Surrogate-model predictions

Compound & System & Theory & Remark & Transition level below conduction band (+2/0) [eV] \\
\hline
germanium & complex of I replacing a Ge atom and interstitial Li & estimated HSE06 & shallow levels aren't counted & 0.17 \\